Machine-learning estimates (not first-principles results):

When TiTa2Mo (F-43m) is calculated with ML-HSE, the estimated energy gap is 0.00 eV. When Na<sub>2</sub>GeBr<sub>4</sub> (Pbam) is calculated with ML-HSE, the estimated energy gap is 3.42 eV. When RhSnTe (Pbca) is calculated with ML-HSE, the estimated energy gap is 0.51 eV. We ran ML-HSEsol on BaSb<sub>4</sub>Se<sub>7</sub> (Pc) and found that its estimated energy gap is 1.30 eV. We ran ML-HSE on Li<sub>2</sub>Mo(PO<sub>4</sub>)<sub>2</sub> (P-3) and found that its estimated energy gap is 2.01 eV. We ran ML-HSE on CuScMoTe<sub>4</sub> (Pbcm) and found that its estimated energy gap is 0.40 eV. When Na6AlRhF12 (Imm2) is calculated with ML-GW (G₀W₀@r²SCAN), the estimated energy gap is 6.36 eV. When LiScP8 (P-1) is calculated with ML-HSE, the estimated energy gap is 0.99 eV. We ran ML-HSE on As<sub>3</sub>Ru<sub>3</sub>O<sub>11</sub> (Pn-3) and found that its estimated energy gap is 0.63 eV. When Ag<sub>22</sub>Pd<sub>2</sub>Cl<sub>7</sub>F<sub>20</sub> (R-3m) is calculated with ML-HSE, the estimated energy gap is 0.00 eV. When RbTl<sub>2</sub>TaN<sub>4</sub> (Imm2) is calculated with ML-HSE, the estimated energy gap is 1.62 eV. We ran ML-HSE on RbHCl (I422) and found that its estimated energy gap is 6.74 eV. We ran ML-HSE on In<sub>2</sub>Li<sub>2</sub>O<sub>7</sub> (Fd-3m) and found that its estimated energy gap is 2.71 eV. When TlCaYBr<sub>6</sub> (P-31c) is calculated with ML-HSE, the estimated energy gap is 4.58 eV. When Na3InAs2 (P21/c) is calculated with ML-HSE, the estimated energy gap is 0.95 eV. When Sr3Al2P4 (P2/m) is calculated with ML-HSE, the estimated energy gap is 1.73 eV. When ordered Hg<sub>0.5</sub>Cd<sub>0.25</sub>Zn<sub>0.25</sub>Te (P-42m) is calculated with ML-HSE, the estimated energy gap is 0.82 eV. We ran ML-GW (G₀W₀@r²SCAN) on Fr<sub>3</sub>IrPd<sub>2</sub>AuF<sub>14</sub> (Cmcm) and found that its estimated energy gap is 2.49 eV. We ran ML-HSE on Mo(CF<sub>3</sub>TeO<sub>3</sub>)<sub>2</sub>·6H<sub>2</sub>O (P-1) and found that its estimated energy gap is 4.43 eV. We ran ML-DD-r²SCANH with spin-orbit coupling on Lu3NbAs2O11 (C2/c) and found that its estimated energy gap is 5.29 eV. When CsLi<sub>2</sub>AcBi<sub>2</sub> (P-3m1) is calculated with ML-HSE, the estimated energy gap is 1.02 eV. When W<sub>3</sub>Cu<sub>2</sub> (I4/mmm) is calculated with ML-HSE, the estimated energy gap is 0.00 eV. When V<sub>8</sub>FeSO<sub>21</sub> (P-1) is calculated with ML-HSE, the estimated energy gap is 1.09 eV. When Sm<sub>3</sub>ReO<sub>8</sub> (P2<sub>1</sub>/c) is calculated with ML-HSEsol (remark: 4f levels left out), the estimated energy gap is 3.08 eV.